amorphous Ga71P16K13 oxide was studied in ML-r2SCAN with HSE06's shift (remark: a learned potential made the glass; this method failed a lab check), where its predicted Tauc gap equals 4.07 eV.
Al₄MgLa (P6/mmm) was studied in ML-DFT (r2SCAN), where its energy of formation equals -0.29 eV/atom.
Within ML-r2SCAN+U, with HSE06's ε∞, PtFeO₃ (R3̄) is found to have a static permittivity of 14.6.
Within ML-DFT (r2SCAN), Zn dissolved in Pd at 700 K is found to have a free energy of segregation to grain boundaries of -0.11 eV.
Zn₁₀Ag₂Sr (Fmmm) was studied in ML-DFT (r2SCAN), where its predicted band gap equals 0.00 eV.
Within ML-HSE06 + SOC, the GaAsP (P fraction 0.5)–AlGaAs (Al fraction 0.8125) heterointerface, pseudomorphic on GaAs(001) (remark: this method failed a lab check) is found to have a hole barrier from the first layer into the second of 0.33 eV.
Within ML-DFT (r2SCAN), Pt3Mo on amorphous HfO2 with 4.5 O/nm² between them (remark: a learned potential made the glass; this method failed a lab check) is found to have an effective work function of 5.36 eV.
a-SnO₁.₇₁N₀.₁₉ deposited on 4H-SiC was studied in ML-r2SCAN with hybrid band edges (remark: a learned potential made the glass; this method failed a lab check), where its electron barrier equals -1.85 eV.
Pd(111) in contact with Ta-terminated Ta₂B(001) was studied in ML-r2SCAN+rVV10 (remark: this method failed a lab check), where its work of separation equals 5.52 J/m².
Within ML-r2SCAN+rVV10, indium-germanium-arsenic-selenium glass (10 at.% In, 16 at.% Ge, 20 at.% As and 54 at.% Se) (remark: a learned potential made the glass) is found to have a density of 4.71 g/cm³.
GaBN2 (C2/m) was studied in ML-hybrid DFT (HSE06), where its predicted band gap equals 3.56 eV.
The (010) facet of Ag₃Sr₂ (Cmcm) was studied in ML-BEEF-vdW, on RPBE's structures, where its adsorption energy of O by BEEF-vdW equals -1.40 eV.
AuK₃Se₃ (C2/c) was studied in ML-r2SCAN+rVV10, where its hole mass equals 2.16 m_e.
Within ML-DFT (r2SCAN), Nb dissolved in Ni at 750 K is found to have a free energy of segregation to grain boundaries of -0.61 eV.
Within ML-r2SCAN+rVV10, the (100) surface of MgSe (F-43m) is found to have an ionization energy of 6.09 eV.
Within ML-DFT (r2SCAN), the (110) surface of Sr2InBi2 (Immm) is found to have a surface energy of 0.44 J/m2.
Within ML-DFT (r2SCAN), Na2PtF6 (P321) is found to have a hole mass of 19.7 m_e.
Within ML-HSE06 + SOC, the GaAsP (P fraction 0.6875)–InAlP (In fraction 0.1875) heterointerface, pseudomorphic on GaAs(001) (remark: this method failed a lab check) is found to have an electron barrier from the first layer into the second of -0.31 eV.
Within ML-r2SCAN+rVV10, AuCa₄Te₃ (P6₃mc) is found to have a predicted band gap of 0.00 eV.
Within ML-DFT (r2SCAN), ZnCoSc₃ (Fmmm) is found to have a plasma frequency of 2.23 eV.
Within ML-r2SCAN+rVV10 with HSE06 band edges, the LaRh₂(110)/GeC(110) [F4̄3m] interface (remark: this method failed a lab check) is found to have an electron barrier of 1.13 eV.
Ti2Ni3Si (P63/mmc) was studied in ML-DFT (r2SCAN), where its shear modulus equals 111 GPa.
The (112̄0) facet of Ru₂Os₃Sn₃Fe₄Al₆ (P6₃/mmc) was studied in ML-DFT (r2SCAN), where its surface energy equals 1.72 J/m2.
Bi₃LiS₅ (P1̄) was studied in ML-hybrid DFT (HSE06), where its predicted band gap equals 1.75 eV.